Ca2PdMg [R3m] by ML-r²SCAN+rVV10 => E_form -0.38 eV atom⁻¹
Nb3W(PO4)6 [P4mm] by ML-r²SCAN+U => E_form -2.58 eV atom⁻¹